Machine-learning estimates for possibly hypothetical materials (not first-principles results).

crystal, symmetry, theory, "absorption cross section per particle volume (C_abs/V) for a small sphere immersed in water, 700 to 1350 nm [μm²/μm³]"
Ba3Cu7Mg2, R-3m, ML-DFT-r2SCAN, 5.14
Mg3Si5, Pmmm, ML-DFT-r2SCAN, 4.36
O2Ru4Sn3Sr3, Cmmm, ML-DFT-r2SCAN, 6.33
La3Bi3PdAu, P-3m1, ML-DFT-r2SCAN, 4.80
BiGa4Sb3, R3m, ML-DFT-r2SCAN, 1.88
Hf8C2Ir, C2/m, ML-DFT-r2SCAN, 5.69
Ag2MnP5, I4/mmm, ML-DFT-r2SCAN, 5.45
Ir4Mg5Sc, P4/mmm, ML-DFT-r2SCAN, 4.88